Predictions of a model fitted to DFT:

At the ML-G0W0 with spin-orbit coupling level, BaAl2Si2O8 (barium aluminum silicate) [P4_222, No. 93] shows an estimated band gap of 8.22 eV.

According to ML-r2SCAN, SiY3(001) surface [P4_2/n, No. 86] has a work function of 3.23 eV.

At the ML-HSE06 level, Cl6MnNi2 [P-3m1, No. 164] shows an estimated band gap of 3.88 eV.

According to ML-r2SCAN, Al5Ir3 [C2/c, No. 15] has an estimated band gap of 0.00 eV.

According to ML-r2SCAN+U+rVV10, NH4V(HAsO3)2 [Cmc21] has a bulk modulus of 40.4 GPa.

At the ML-r2SCAN+U+rVV10 and HSE06 level, CoO8Re2 [C2/m, No. 12] shows a static dielectric constant of 5.59.

According to ML-r2SCAN with HSE06's shift, amorphous Al oxynitride with 42% N (remark: a learned potential made the glass; this method failed a lab check) has an estimated Tauc gap of 4.26 eV.

According to ML-r2SCAN+rVV10, the OTe2 bilayer (remark: this method failed a lab check) has a work of separation of 0.379 J/m².